{"formula": "Ni2Ga3 on top of diamond(110)", "xc": "ML-DFT (r2SCAN)", "specific interfacial energy [J/m2]": 4.28}
{"formula": "triiron silicide on top of germanium(001)", "xc": "ML-DFT (r2SCAN)", "specific interfacial energy [J/m2]": 2.11}